{"formula": "La5NbN6", "sg": "C2/m", "xc": "ML-r2SCAN", "bulk elastic modulus [GPa]": 146}